Crystal, Space group, Case, Functional, IP [eV]
(011) CdGaRh2O6 surface, P-1, from the bulk band edges, ML-r²SCAN+U, 5.49
IrCrF6 (iridium chromium fluoride), R-3, "(11-23) slab, from the bulk band edges", ML-r2SCAN, 7.02